A fitted model's guesses (not calculations).

ML-r2SCAN+rVV10 predicts that CuCl (100) (F-43m) grown on FeNi (001) (P4/mmm) (remark: this method failed a lab check) has a work of separation of 2.20 J/m². ML-r2SCAN+rVV10 predicts that Hf5Te4 (100) (I4/m) grown on HgTiO3 (100) (Pm-3m) (remark: this method failed a lab check) has a work of separation of 1.77 J/m². ML-r2SCAN+rVV10 predicts that ZnGeP2 (100) (I-42d) grown on Bi2Al4O9 (010) (Pbam) (remark: this method failed a lab check) has a work of separation of 0.63 J/m². ML-r2SCAN+rVV10 gives NbC (100) (Fm-3m) grown on ErAuSn (100) (F-43m) (remark: this method failed a lab check) a work of separation of 1.50 J/m². ML-r2SCAN+rVV10 gives Ti (0001) (P6_3/mmc) grown on Ba4Ta2O9 (0001) (P6_3/m) (remark: this method failed a lab check) a work of separation of 1.01 J/m². ML-r2SCAN+rVV10 gives GeTe (111) (Fm-3m) grown on Ga2O3 (0001) (R-3c) (remark: this method failed a lab check) a work of separation of 0.83 J/m². ML-r2SCAN+rVV10 predicts that I-4 Cu2ZnGeTe4(001) on I4/mmm Ba2PbO4(101), fit 2 (remark: this method failed a lab check) has a work of separation of 1.20 J/m². ML-r2SCAN+rVV10 predicts that Co2FeAl (111) (Fm-3m) grown on ScAl3N4 (010) (Cm) [wurtzite (11-20)] (remark: this method failed a lab check) has a work of separation of 2.40 J/m². ML-r2SCAN+rVV10 gives In (101) (I4/mmm) grown on CuGaTe2 (110) (I-42d) (remark: this method failed a lab check) a work of separation of 0.65 J/m². ML-r2SCAN+rVV10 gives CoGe (110) (C2/m) grown on NiSb (0001) (P6_3/mmc) (remark: this method failed a lab check) a work of separation of 3.43 J/m². ML-r2SCAN+rVV10 predicts that Sb (0001) (R-3m) grown on YAlO3 (100) (Pnma) (remark: this method failed a lab check) has a work of separation of 0.41 J/m². ML-r2SCAN+rVV10 predicts that CdTe (110) (F-43m) grown on Y3Al5O12 (110) (Ia-3d) (remark: this method failed a lab check) has a work of separation of 0.81 J/m². ML-r2SCAN+rVV10 gives Ca2SiO4 (100) (Pnma) grown on Sr2Nb2O7 (010) (Cmc2_1) (remark: this method failed a lab check) a work of separation of 1.05 J/m². ML-r2SCAN+rVV10 predicts that PaN (100) (Fm-3m) grown on Zr2InN (0001) (P6_3/mmc) (remark: this method failed a lab check) has a work of separation of 3.01 J/m². ML-r2SCAN+rVV10 predicts that CaMg2N2 (0001) (P-3m1) grown on Y2O3 (110) (Ia-3) (remark: this method failed a lab check) has a work of separation of 1.32 J/m². ML-r2SCAN+rVV10 gives La2O3 (0001) (P-3m1) grown on TaSb2 (10-1) (C2/m) (remark: this method failed a lab check) a work of separation of 0.61 J/m².